# Learned estimates of DFT results for materials that may not exist

[ML-r²SCAN+rVV10] amorphous Sn46Zn35Al19 oxide (remark: a learned potential made the glass): density ρ = 5.8 g/cm^3
[an ML model of a learned potential] amorphous Al69Si19Ti12 oxide: density ρ = 2.9 g/cm^3
[ML-r²SCAN+rVV10] amorphous iron-carbon (19 at.% Fe and 81 at.% C, density 2.933 g/cm³) (remark: a learned potential made the glass): formation energy per atom = 0.6 eV per atom
[ML-DFT-r2SCAN] BaMg5Ce2 in Immm, (121) surface: vacuum work function = 3.1 eV
[ML-r²SCAN+rVV10 with HSE06 band edges] P63/mmc Zr(0001) on R3m MoS2(0001) (remark: this method failed a lab check): ΦBn = 0.6 eV
[ML-DFT-r2SCAN] AlAcTeO6(0001) slab in P-31c: surface energy γ = 1.3 J m-2
[ML-DFT-r2SCAN] Cd2SnO4 in Fddd, (001) surface, from the bulk band edges: ionisation energy = 7.0 eV
[ML-r²SCAN+rVV10] Pnnm OsP2(101) on Fm-3m Rb2SnCl6(111) (remark: this method failed a lab check): work of separation = 0.5 J m-2
[ML-DFT-r2SCAN] Ca3Ag2Sn2Sb4P2Pd20 in P3m1: plasma frequency = 3.1 eV
[ML-r²SCAN+rVV10 with HSE06 band edges] orthorhombic PbZrO3(100) on top of orthorhombic RbO(011), fit 2: valence-band offset (PbZrO3 minus RbO) = -0.9 eV
[ML-DFT-r2SCAN] Pt13Ge2 in C2/m: bulk modulus B = 239 GPa
[ML-DFT-r2SCAN] interface between Mg3Ta and SiO2 (remark: a learned potential made the glass; this method failed a lab check): effective work function = 3.3 eV